Machine-learning estimates (not first-principles results):

Calculations on MgGa2GeN4 (I-42m) with ML-r2SCAN (remark: without LO-TO splitting) yield a top zone-centre optical mode of 721 cm⁻¹. Calculations on CuFeRhO4 (R-3, No. 148) with ML-r2SCAN (remark: without LO-TO splitting) yield a top zone-centre optical mode of 650 cm⁻¹.